Output of a DFT surrogate.

| compound | symmetry | functional | optical absorption per unit volume of a small spherical particle in water between 400 and 700 nm [μm²/μm³] |
|---|---|---|---|
| Ca3BN | P4/mbm, no. 127 | ML-r2SCAN+rVV10 | 34.7 |
| Mn2Ag3 | P4/m, no. 83 | ML-DFT (r2SCAN) | 21.5 |
| Ca7La2Mg7 | P6/mmm, no. 191 | ML-DFT (r2SCAN) | 40.3 |
| Sr2Ru3AgAl4 | P-4m2, no. 115 | ML-DFT (r2SCAN) | 20.3 |
| MgSc6Te3S | P-31m | ML-DFT (r2SCAN) | 22.3 |
| Y19Ga6Ag8Rh3 | Immm | ML-DFT (r2SCAN) | 20.7 |
| LaSnF | C2 | ML-DFT (r2SCAN) | 17.2 |
| W3AuCu2 | Amm2, no. 38 | ML-DFT (r2SCAN) | 10.4 |
| LaCu2Ge2 | P4/nmm, no. 129 | ML-DFT (r2SCAN) | 16.0 |
| LaMg2Sn6Bi2Sb2 | Cmcm, no. 63 | ML-r2SCAN+rVV10 | 10.1 |
| La3Nd2YIr12 | P3m1, no. 156 | ML-DFT (r2SCAN) | 12.0 |
| Ca2Rh4Ge3Sb | P-4m2 | ML-DFT (r2SCAN) | 26.1 |